compound	space group	case	functional	remark	trap level Et − Ev (0/+1) [eV]
Sr2GaAlSe5	Cmc21	O on Sr's site	ML-HSE	further charges may be stable	0.5
caesium bismuth bromide	P-3m1, trigonal	point defect Sn_Bi	ML-HSE	further charges may be stable	1.4
NbTlOBr4	C2, monoclinic	point defect Br_i	ML-r2SCAN with HSE06 band edges	further charges may be stable	1.2
LN	R3c, rhombohedral	point defect Va_O	ML-r2SCAN with HSE06 band edges	further charges may be stable	4.4
Nb2S9	P-1, triclinic	point defect F_S	ML-r2SCAN+rVV10 with HSE06 band edges	further charges may be stable	0.1
TiZrCa2Si2O10	P-1, triclinic	vanadium dopant on a Zr site	ML-DD-RSH-CAM	further charges may be stable	2.2
bismuth oxide fluoride	P2_1/c, monoclinic	point defect Va_O	ML-DD-RSH-CAM	further charges may be stable	3.6
dilithium peroxide	P-62m, hexagonal	point defect F_O	ML-HSE	further charges may be stable	0.7
YAsO4	I41/amd	As vacancy	ML-r2SCAN with HSE06 band edges	further charges may be stable	3.0
Ba2CaTeO6	Fm-3m	N on O's site	ML-DD-RSH-CAM	further charges may be stable	2.5
BeZnTe2	Pmn2_1, orthorhombic	point defect Te_Zn	ML-HSE	further charges may be stable	0.3
Si3Pd4CO16	R32, rhombohedral	point defect Va_Pd	ML-r2SCAN+rVV10 with HSE06 band edges	further charges may be stable	0.9
Cu2ZnSnS4	I-4	Sm on Sn's site	ML-r2SCAN with HSE06 band edges	further charges may be stable; 4f levels left out	0.1
AgInO2	R-3m	F on O's site	ML-r2SCAN with HSE06 band edges	further charges may be stable	1.5
hafnium disulphide	P6_3/mmc, hexagonal	point defect F_S	ML-HSE	further charges may be stable	1.9
zinc tin diphosphide	I-42d, tetragonal	point defect Bi_Sn	ML-r2SCAN with HSE06 band edges	further charges may be stable	0.8
Sr6La2Al5Ta3O24	R-3m	Lu on Sr's site	ML-DD-RSH-CAM	further charges may be stable	5.5
Mg2SiS4	I-42m	Fe on Mg's site	ML-r2SCAN with HSE06 band edges	further charges may be stable	1.2
In2BaSe4	Fddd, orthorhombic	point defect La_Ba	ML-HSE	further charges may be stable	2.6
Mg3MoN4	P-6m2	interstitial Cu	ML-HSE	further charges may be stable	1.5
Cd2ZnSe2S	Cmc2_1, orthorhombic	point defect Al_Zn	ML-HSE	further charges may be stable	2.0
CdK2O2	Pbcn, orthorhombic	point defect Gd_Cd	ML-r2SCAN with HSE06 band edges	further charges may be stable; 4f levels left out	2.6
MgCu2SiSeS3	Cm, monoclinic	point defect Co_Mg	ML-r2SCAN with HSE06 band edges	further charges may be stable	0.1
AlSnTaO6	P-31c	Cl on O's site	ML-DD-RSH-CAM	further charges may be stable	5.4